These calculated values have been blurred a little, so none is exact.

Property: electron injection barrier shift; system: the boron impurity occupying silicon site 1 in plane 3, surrounded by 4 Si, at an amorphous Ti₀.₅₀Si₀.₅₀ contact on silicon (sample 11); approximate r²SCAN (Ansatz, unrelaxed) value: about 0.28 eV.
System: the (V_O + V_O) complex in θ-aluminum oxide (No. 12); functional: approximate HSE06; (2+/0) level's depth below the conduction band minimum: 3.1 eV.
[approximate r²SCAN+rVV10 with HSE06 band edges] The Φ_Bp for monolayer TiS3 on ZrSiS (remark: this method failed a lab check: a barrier's change between two contacts, against spectra) is about 0.45 eV.
This section concerns the (Ga_Al + Ti_Al) complex in wurtzite aluminum nitride, whose binding energy for Fermi level in the middle of the gap (positive means attraction) in approximate HSE06 is -0.09 eV.
The approximate r²SCAN with HSE06 band edges Φ_Bp for a TiCr₂/InGaP₂(110) Schottky contact (remark: this method failed its lab check) is 1.0 eV.
Entry for the (F_C + N_C) complex in 4H-silicon carbide (No. 186) (remark: F_C–N_C(+4) may not be converged): approximate r2SCAN metastable (4+/3+) level relative to the valence band maximum = about 0.21 eV.
Evaluating the (+/0) level relative to the valence band maximum for the (B_Si + P_Si) complex in 3C-silicon carbide (No. 216) (remark: at or just beyond a band edge in HSE06) with approximate r2SCAN gives about -0.30 eV.
Entry for largely disordered SrTa on top of a-Al₂O₃ (remark: a learned potential made the glass; doubtful): approximate r²SCAN with HSE06 band edges Φ_Bp = about 5.45 eV.
With approximate HSE06, the binding energy for neutral defects (positive means attraction) for the (Mg_Ga + Si_Ga) complex in zinc-blende gallium phosphide is about 2.87 eV.
With the approximate r2SCAN functional, the work of adhesion W_ad for rigid separation for crystalline Mo₃Os on top of a-HfO₂ (remark: a learned potential made the glass) works out to 2.89 J/m2.
The (0/2-) level relative to the valence band maximum for the (Mg_Zr + Ti_Zr) complex in monoclinic zirconium dioxide, according to approximate PBE0, is about 1.90 eV.
Turning to the tin–vacancy pair moving on the iridium sublattice in fcc iridium (No. 225), the approximate r2SCAN solute–vacancy binding energy E_b (E_b > 0 for attraction) amounts to about 0.48 eV.
The predicted segregation energy relative to the bulk for P substituting for Si in atomic layer 1 of the interface between amorphous Ti₀.₅₀(Si,Ge)0.50 and Si₀.₅Ge₀.₅ (site 3, coordinated by 4 Ti and 2 Si, sample 6), using approximate r²SCAN (VASP, relaxed, k points: 4), is about -1.53 eV.
In approximate r2SCAN, the E_seg (from bulk Ge) associated with In_Ge or In_Si at the Si₀.₅Ge₀.₅/Ge(001) heterointerface (at a coverage of 1.55 × 10¹⁴ atoms cm⁻²) (remark: the alloy is an ordered stand-in) is 0.01 eV.
In the case of the (Fe_Ga + Zn_Ga) complex in wurtzite gallium nitride (No. 186), the acceptor ionization energy (0/-) from approximate HSE06 is about 0.64 eV.
